Machine-learning estimates, not calculations

formula; method; remark; work per unit area to separate the interface into two free surfaces [J/m²]
Pnnm PtGe2(101) on Pm-3m Sc3InN(110); ML-r2SCAN+rVV10; -; 2.58
TiAlN₂ (001) [rock salt (100)] on top of LiF (100); ML-r2SCAN+rVV10; this method failed a lab check: work of separation; 1.87
P4/mcc NbTe4(100) on I4/m Ti4O5(001); ML-r2SCAN+rVV10; -; 1.13
LuIr₂ (100) on top of YCu₅ (101̄0); ML-r2SCAN+rVV10; -; 3.69
MoGe₂ (001) on top of CaBr₂ (100); ML-r2SCAN+rVV10; this method failed a lab check: work of separation; 0.47
SnO₂ (100) on top of RbCl (100); ML-r2SCAN+rVV10; -; 0.42
Ba₃SnO (110) on top of trigonal GeO₂ (101̄0); ML-r2SCAN+rVV10; this method failed a lab check: work of separation; 2.15
Pm-3m FeCo(110) on Cmcm YGe(001); ML-r2SCAN+rVV10; -; 2.62
Immm V3B4(110) on P6/mmm LaGa2(10-12); ML-r2SCAN+rVV10; -; 2.54
Mo₂B (101) on top of NbO (100); ML-r2SCAN+rVV10; -; 4.3
TaSi₂ (101̄1) on top of SmSI (0001); ML-r2SCAN+rVV10; this method failed a lab check: work of separation; 0.44
Zr₅Si₃ (101̄0) on top of ZrSiSe (001); ML-r2SCAN+rVV10; -; 2.08
bcc W (100) on top of ZrTe₃ (101̄); ML-r2SCAN+rVV10; -; 2.87
hexagonal C (0001) on top of Zn₂V₂O₇ (021); ML-r2SCAN+rVV10; this method failed a lab check: work of separation; 0.23
Mg (0001) on top of InSb (100); ML-r2SCAN+rVV10; this method failed a lab check: work of separation; 0.9
TaNi₃ (001) on top of Li (110); ML-r2SCAN+rVV10; -; 2.38